crystal	symmetry	case	method	formation energy E_f [eV]
MnFe2SnN	P4/mmm	neutral vacancy on the Fe sublattice, Fe-rich chemical potentials	ML-r²SCAN	0.11
YMgZn	P-62m	neutral vacancy on the Zn sublattice, Zn-rich chemical potentials	ML-r²SCAN	1.37
CoIrSb6	C2/m	neutral vacancy on the Sb sublattice, Sb-rich chemical potentials	ML-r²SCAN	2.92
Tm2BeSi3	Fmmm	neutral vacancy on the Be sublattice, Be-rich chemical potentials	ML-r²SCAN	0.91
Pd2Rh5	C2/c	neutral vacancy on the Rh sublattice, Rh-rich chemical potentials	ML-r²SCAN	1.28
In2Cu6Pd15Pt5	P21	neutral vacancy on the Cu sublattice, Cu-rich chemical potentials	ML-r²SCAN	1.14
Sr2SbN3	Fddd	neutral N vacancy, N-rich	ML-r2SCAN+rVV10	0.85
VPt12In3	P4/mmm	neutral vacancy on the In sublattice, In-rich chemical potentials	ML-r²SCAN	2.58